compound	space group	theory	spin splitting of the conduction band [meV]
C9H21Cl2N3SbPt	P-1	ML-r2SCAN with spin–orbit coupling	0.0
CdP8N14	Cmce	ML-r2SCAN with spin–orbit coupling	0.0
La2GaSbO7	Imma	ML-r2SCAN with spin–orbit coupling	0.0
BNbO4	P2/c	ML-r2SCAN with spin–orbit coupling	0.0
rubidium strontium bromide (RbSrBr3)	P21/m	ML-r2SCAN with spin–orbit coupling	0.0
C17H21IO	P21	ML-r2SCAN with spin–orbit coupling	0.3
C14H18Rh2S6	P-1	ML-r2SCAN with spin–orbit coupling	0.0
Te4H10S14Zn3	P-1	ML-r2SCAN with spin–orbit coupling	0.0
Fr3Hf2Nb3O13	P-62m	ML-r2SCAN with spin–orbit coupling	0.0
magnesium zirconium fluoride (MgZrF6)	Fm-3m	ML-r2SCAN with spin–orbit coupling	0.0
barium cerium palladium oxide (Ba4CePd3O12)	C2/m	ML-r2SCAN with spin–orbit coupling	0.0
Mg3Si3P3C6N5	Aea2	ML-r2SCAN with spin–orbit coupling	0.0
Cs2Ta2RhCl4F12	C2	ML-r2SCAN with spin–orbit coupling	0.4
rubidium calcium hydride (Rb3CaH5)	I4/mcm	ML-r2SCAN with spin–orbit coupling	0.0
MnGeTeO	P21	ML-r2SCAN with spin–orbit coupling	13.2
BiSb2O4Cl	P4/mmm	ML-r2SCAN with spin–orbit coupling	0.0
Hf(IO3)4	P4/n	ML-r2SCAN with spin–orbit coupling	0.0
potassium calcium lanthanum sulfide (KCa2LaS4)	P2/m	ML-r2SCAN with spin–orbit coupling	0.0
Sr2Ca2Pt4O11	Pm	ML-r2SCAN with spin–orbit coupling	18.3
potassium protactinium barium telluride (K3PaBa2Te6)	C2/m	ML-r2SCAN with spin–orbit coupling	0.0
SiIr2(NH3)10Cl10	C2/m	ML-r2SCAN with spin–orbit coupling	0.0
AlTiSbO6	P312	ML-r2SCAN with spin–orbit coupling	0.0
BaB2SnS6	Cmcm	ML-r2SCAN with spin–orbit coupling	0.0
strontium yttrium gallium oxide (Sr6Y2Ga4O15)	P2/c	ML-r2SCAN with spin–orbit coupling	0.0